| crystal | space group | case | method | result |
|---|---|---|---|---|
| ScZrNiCo | P4mm | - | ML-r²SCAN | interband part of Im ε(ω) at a photon energy of 1 eV 20 |
| Sc2GaSbO7 | Imma | at 300 K | ML-r²SCAN | upper cut-off frequency enclosing 90% of the integrated spectral thermal conductivity κ(ω) 319 cm^-1 |
| NpCl5 | C2/c | - | ML-r2SCAN+rVV10 shifted to the HSE06 gap | estimated energy difference ΔE (absorption onset minus band gap) 0.18 eV |
| Gd3Cu4Ag4Ge3Pd8 | Immm | - | ML-r2SCAN+rVV10 | energy advantage of parallel spin alignment over the best alternative arrangement -3 meV per magnetic atom |